Predictions of a model fitted to DFT for materials that may not exist.

We ran ML-HSE06 + spin-orbit coupling on the junction between In<sub>0.0625</sub>Ga<sub>0.9375</sub>Sb and InSb, coherently strained to (110)-oriented InSb (remark: this method failed a lab check) and found that its conduction band step from the first layer to the second layer is 0.33 eV.

When Er<sub>5</sub>Sb<sub>4</sub>Se (P4<sub>2</sub>/mbc) is calculated with ML-DFT (r2SCAN), the incompressibility is 70 GPa.

We ran ML-hybrid DFT (HSE06) on Na<sub>3</sub>PbNb<sub>4</sub>O<sub>12</sub> (sodium lead niobium oxide) (Im-3) and found that its predicted band gap is 0.00 eV.

When Zr<sub>2</sub>CSe<sub>2</sub> (P-3m1) is calculated with ML-r²SCAN+rVV10, the predicted band gap is 0.00 eV.

We ran ML-r²SCAN+rVV10 on melt-quenched amorphous aluminum tin gallium indium oxide (Sn/(Al+Sn+Ga+In) = 0.21, Ga/(Al+Sn+Ga+In) = 0.21, In/(Al+Sn+Ga+In) = 0.18) (remark: a learned potential made the glass) and found that its density ρ is 5.19 g cm⁻³.

We ran ML-DFT (r2SCAN) on the amorphous Al<sub>2</sub>O<sub>3</sub>–Sc<sub>3</sub>Mo interface, with 7 interfacial O atoms per nm² (remark: a learned potential made the glass; this method failed a lab check) and found that its gate electrode EWF is 3.16 eV.

We ran ML-r²SCAN+rVV10 on C<sub>5</sub>H<sub>7</sub>AgO<sub>2</sub> (P2<sub>1</sub>/c) and found that its m<sub>e</sub>* is 2.23 mₑ.

We ran ML-DFT (r2SCAN) on the Ru<sub>2</sub>Si–CdTe(001) interface and found that its interfacial energy is 1.30 J/m².

When Cs2SeBr4Cl2 (P1) is calculated with ML-HSEsol, the ε<sub>∞</sub> is 3.84.

When ZnSnMoO6 (P-31c) is calculated with ML-hybrid DFT (HSE06), the predicted band gap is 3.07 eV.

We ran ML-r²SCAN+rVV10 with HSE06 band edges on HfS<sub>2</sub> monolayer on a Mo(110) electrode (remark: this method failed a lab check) and found that its electron barrier height is 0.41 eV.

When Ir(111) in contact with Ga<sub>2</sub>O<sub>3</sub>(01−12) (corundum type) is calculated with ML-r²SCAN+rVV10 with HSE06 band edges, the electron barrier height is 1.70 eV.

When melt-quenched amorphous niobium gallium tantalum oxide (Nb<sub>0.86</sub>Ga<sub>0.08</sub>Ta<sub>0.06</sub>O<sub>2.42</sub>) is calculated with ML-r²SCAN+rVV10 (remark: a learned potential made the glass), the formation energy E<sub>f</sub> is -2.80 eV per atom.

When HgNi2S3 (P-3m1) is calculated with ML-DFT (r2SCAN), the incompressibility is 73 GPa.

When Ti<sub>2</sub>Zr<sub>2</sub>LaY<sub>3</sub>N<sub>8</sub> (C2/m) is calculated with ML-r²SCAN+rVV10, the E<sub>f</sub> is -1.88 eV per atom.

When GaMo<sub>3</sub>N<sub>5</sub> (gallium molybdenum nitride) (P1) is calculated with ML-hybrid DFT (HSE06), the predicted band gap is 0.07 eV.

When a dilute Sn solute in Mo (Im-3m) is calculated with ML-DFT (r2SCAN), the solution energy relative to the elemental solute is 0.58 eV.

When melt-quenched amorphous B-Se-Sb (37 at.% Se and 17 at.% Sb, balance B) is calculated with an ML model of a learned potential, the density ρ is 4.25 g cm⁻³.

When Sr<sub>3</sub>Cu<sub>3</sub>Ag<sub>3</sub>Sb<sub>12</sub>Mo<sub>4</sub>P<sub>4</sub> (Cmm2) is calculated with ML-r²SCAN+rVV10, the G-modulus is 34.8 GPa.

We ran ML-DFT (r2SCAN) on the amorphous ZrO<sub>2</sub>–crystalline PtW interface, with 2 interfacial O atoms per nm² (remark: a learned potential made the glass; this method failed a lab check) and found that its gate electrode EWF is 4.49 eV.

When ordered Ba<sub>0.75</sub>Ca<sub>0.25</sub>S (P4/mmm) (at 300 K) is calculated with ML-r²SCAN+rVV10, the phonon thermal conductivity of the isotopically pure crystal is 3.5 W/(m K).

We ran ML-DFT (r2SCAN) on a (001)-oriented intermetallic Mn<sub>3</sub>Pd<sub>2</sub> surface (I4/mmm) and found that its E<sub>surf</sub> is 1.63 J/m².

We ran ML-DFT (r2SCAN) on strontium titanium oxide (SrTiO<sub>3</sub>) (Pm-3m) (remark: without LO-TO splitting) and found that its top zone-centre optical mode is 548 cm^-1.

We ran ML-r²SCAN with HSE06 band edges on the Na vacancy in NaBa<sub>2</sub>BiSe (sodium barium bismuth selenide) (P6<sub>3</sub>/mmc) (in the growth that favours it most) (remark: further charges may be stable) and found that its formation energy ΔE<sub>f</sub> with the Fermi level at the center of the bandgap is 0.45 eV.

When a single iron impurity atom in bcc titanium is calculated with ML-DFT (r2SCAN), the solution energy relative to the elemental solute is 0.16 eV.

When Pb<sub>2</sub>Ta<sub>12</sub>SrBa<sub>2</sub>O<sub>37</sub> (P-1) is calculated with ML-DFT (r2SCAN), the m<sub>e</sub>* is 0.88 mₑ.

We ran an ML model of a dielectric-dependent hybrid + spin-orbit coupling on the junction between Sr<sub>0.5</sub>Ca<sub>0.5</sub>Zr<sub>0.5</sub>Ti<sub>0.5</sub>O<sub>3</sub> and YInO<sub>3</sub>, coherently strained to (001)-oriented LaInO<sub>3</sub> (remark: this method failed a lab check) and found that its conduction band step from the first layer to the second layer is 0.44 eV.

When the (01-11) face of magnesium niobate (MgNb<sub>2</sub>O<sub>6</sub>) (P3) (from the bulk band edges) is calculated with ML-r²SCAN+rVV10, the valence band maximum below the vacuum level is 8.03 eV.

When cobalt difluoride (CoF<sub>2</sub>) (P4<sub>2</sub>/mnm) is calculated with ML-r²SCAN+U and HSE06, the ε<sub>∞</sub> is 2.35.

When MgNb<sub>6</sub>Si<sub>6</sub> (magnesium niobium silicide) (P6/mmm) is calculated with ML-DFT (r2SCAN), the bare plasma frequency ω<sub>pl</sub> is 2.87 eV.

We ran ML-DFT (r2SCAN) on the (101) face of Cr<sub>7</sub>VN<sub>8</sub> (chromium vanadium nitride) (I-42m) and found that its work function is 4.18 eV.

We ran ML-r²SCAN+rVV10 on melt-quenched amorphous SiAlLaON (26.4 at.% Si, 12.2 at.% Al, 3.4 at.% La, 22.1 at.% O and 36 at.% N) (remark: a learned potential made the glass) and found that its E is 176 GPa.